Every entry in this file is a machine-learned estimate of what the listed functional would return, not a calculated or measured result. Some random noise has been added.

In the ML-estimated r2SCAN meta-GGA description of CrB-structured VB(111) covered first with 1.2e15 atoms/cm² of hydrogen and then with Os(0001) (remark: not checked against measurements), the relaxed film-substrate work of separation is 2.2 J m⁻².
ML-estimated HSE06 hybrid DFT binding energy (neutral defects, positive = bound) for a defect pair of magnesium at the tungsten position and arsenic at the sulfur position (Mg_{W}–As_{S}) in 2H-WS2: 0.3 eV.
Within ML-estimated HSE06 hybrid DFT, the overall cluster binding energy (all species neutral, positive when more stable than the fully separated parts) for a vacancy with two Te and two Si on neighbouring lattice sites in diamond-cubic Ge (Fd-3m, No. 227) comes to 4.5 eV.
The ML-estimated HSE06 hybrid DFT value of the binding energy (positive if they attract) (between neutral defects) for Br on Ge's site next to interstitial O in zinc-blende SiGe (F-43m, an ordered alloy) is about 2.55 eV.
The ML-estimated r2SCAN meta-GGA data give the segregation energy (energy change on moving the dopant from inside the semiconductor to its most stable interface site) for boron substituting for Si located at the Si(110)/Ca₅Ge₃ boundary (remark: an idealized interface) as -0.15 eV.
Entry for the tungsten interstitial attached to the Al2V cluster in Si: ML-estimated HSE06 hybrid DFT neutral-interstitial binding energy = 2.8 eV.
We consider a defect pair of In substituting for La and vanadium in an interstitial position in hexagonal La2O3, for which the ML-estimated HSE06 hybrid DFT binding energy (positive if they attract) (between neutral defects) is 2.3 eV.
For Rh(111)/O-terminated delafossite-structured PtCoO₂(0001) with 1.5e15 atoms/cm² of sulfur between film and substrate (remark: this method has passed no lab check, and failed one on pairs that react), ML-estimated r²SCAN+rVV10 gives the relaxed work of adhesion as 0.8 J m⁻².
The ML-estimated r2SCAN meta-GGA number for the segregation energy (best interface site versus semiconductor bulk, negative values favour pile-up) of substitutional antimony on the Ge site where Mo₃Si meets Ge(001) (remark: an idealized interface) is about -1.0 eV.
For a system consisting of a film of Pd(001) on TaN-terminated TaN(10-11) (tungsten carbide type) with boron at an areal density of 2.2 nm^-2 at the interface (remark: not checked against measurements), the ML-estimated r2SCAN meta-GGA relaxed work of separation (impurity left on the energetically preferred surface) is 2.9 J m⁻².
Next is an interface between HfGe₂ and Ge(001) containing silver at an interstitial site (remark: an idealized interface), where ML-estimated r2SCAN meta-GGA puts the interfacial dopant segregation energy at about -2.1 eV.
Next is an interface between TiSi₂ and Ge(001) containing one fluorine atom in an interstitial position (remark: an idealized interface), where ML-estimated r2SCAN meta-GGA puts the segregation energy (energy change on moving the dopant from inside the semiconductor to its most stable interface site) at -1.71 eV.
Turning to the (Pdᵢ–Nb_In) defect complex in ZB InP, the ML-estimated HSE06 hybrid DFT binding energy (positive if they attract) (between neutral defects) amounts to 1.0 eV.
Using ML-estimated HSE06 hybrid DFT, we find that the association energy (energy released on pairing) for neutral pair from neutral constituents for the manganese–strontium complex (Mn(Ge)–Sr(Si)) in zinc-blende SiGe (chemically ordered alloy) is about 2.0 eV.
The table lists the ML-estimated HSE06 hybrid DFT binding energy for neutral defects (energy cost of separating the pair) for F at the O position paired with P at the O position in bixbyite In₂O₃ as 0.80 eV.
